Formula & Symmetry & Case & Functional & Remark & Result \\
\hline
HfO(SeO$_3$) & P2$_1$2$_1$2$_1$ & - & ML-r2SCAN meta-GGA & - & high-frequency relative permittivity 3.61 \\
KTaO$_2$ & P6$_3$/mmc & vacancy-mediated O self-diffusion, ion charge: -2, path: the easiest & ML-r2SCAN on a learned potential's paths & - & activation energy for migration 2.35 eV \\
orthorhombic Ag$_2$SiO$_3$ (011)/α-SrTa$_2$O$_6$ (001) junction & - & - & ML-r2SCAN+rVV10 with HSE06 band edges & - & valence band offset E$_v$(Ag$_2$SiO$_3$) − E$_v$(SrTa$_2$O$_6$) 1.14 eV \\
Sc$_3$Co$_2$Cu & P4/mmm & - & ML-r2SCAN meta-GGA & - & formation enthalpy -0.29 eV/atom \\
In$_{0.875}$Ga$_{0.125}$P/Zn$_{0.3125}$Cd$_{0.6875}$S heterojunction on a (001) ZnSe substrate & - & - & ML-HSE06 with spin–orbit coupling & this method failed a lab check & conduction band offset E$_c$(Zn$_{0.3125}$Cd$_{0.6875}$S) − E$_c$(In$_{0.875}$Ga$_{0.125}$P) -0.19 eV \\
Cu2HgSnO3S & Cm & - & ML-r2SCAN meta-GGA & - & predicted E$_{gap}$ 0.00 eV \\
SrCa$_2$Sc$_6$ & Fm-3m & (111) surface plane & ML-r2SCAN meta-GGA & - & E$_{vac}$ − E$_F$ 3.05 eV \\
Ca2PdNbO6 & P21/m & - & ML-HSE06 hybrid DFT & - & predicted E$_{gap}$ 1.38 eV \\
Tm$_5$Sb$_3$ & I4/mmm & - & ML-r2SCAN meta-GGA & - & shear modulus of elasticity 39.0 GPa \\
Cr (110) on rock salt-structured LiF (001) & - & - & ML-r2SCAN+rVV10 with HSE06 band edges & - & n-SBH 5.62 eV \\
non-crystalline Si$_{0.55}$Al$_{0.32}$Sr$_{0.13}$O$_{0.909}$N$_{0.534}$ & - & - & ML-r2SCAN meta-GGA & a learned potential made the glass & per-atom formation energy -2.30 eV/atom \\
orthorhombic PtSi (011)/monoclinic GaTe (20-1) & - & - & ML-r2SCAN+rVV10 with HSE06 band edges & this method failed a lab check & n-SBH 0.81 eV \\